La₂Ni₂O₃Se₂ (space group I4/mmm, no. 139), neutral point defect V_{Ni}, Ni-rich regime
functional: ML-r2SCAN
E_form: 0.84 eV

N₆Sc₂TiYZr₃ (space group R3m, no. 160), neutral point defect V_{N}, N-rich regime
functional: ML-r2SCAN
E_form: 3.80 eV

O₂STm₂ (space group P6₃/mmc, no. 194), neutral point defect V_{O}, O-rich regime
functional: ML-r2SCAN
E_form: 6.88 eV

Ti3Rh2CuIn2Sb (space group I-4m2), neutral Cu vacancy, Cu-rich
functional: ML-r2SCAN
E_form: 1.56 eV

Ba₄MnO₈Ti (space group Pmn2₁, no. 31), neutral point defect V_{O}, O-rich regime
functional: ML-r2SCAN+U
E_form: 2.61 eV

Ge3Se2S (space group P3m1), neutral S vacancy, S-rich
functional: ML-r2SCAN
E_form: 2.12 eV

Ag₂CuSbTe₄ (space group I4̄2m, no. 121), neutral point defect V_{Te}, Te-rich regime
functional: ML-r2SCAN
E_form: 0.88 eV

B₃Ca₃O₁₄SbSi₂ (space group P321, no. 150), neutral point defect V_{Si}, Si-rich regime
functional: ML-r2SCAN
E_form: 13.00 eV

CsO₅PdRbTe (space group P2₁/m, no. 11), neutral point defect V_{O}, O-rich regime
functional: ML-r2SCAN
E_form: 2.01 eV

GaN₂Zr₃ (space group P6₃/mmc, no. 194), neutral point defect V_{N}, N-rich regime
functional: ML-r2SCAN
E_form: 3.91 eV

GeMnO₆Te (space group P4₂nm, no. 102), neutral point defect V_{Mn}, Mn-rich regime
functional: ML-r2SCAN+U
E_form: 4.94 eV

Al₄BC₂ (space group Cmcm, no. 63), neutral point defect V_{Al}, Al-rich regime
functional: ML-r2SCAN
E_form: 1.62 eV